Estimated by a model fitted to DFT

| Compound | Symmetry | System | Functional | Migration barrier [eV] |
|---|---|---|---|---|
| zirconia | No. 14 | vacancy-assisted diffusion of substitutional beryllium on zirconium sites, monoclinic, charge state -6 | estimated HSE06 | 1.89 |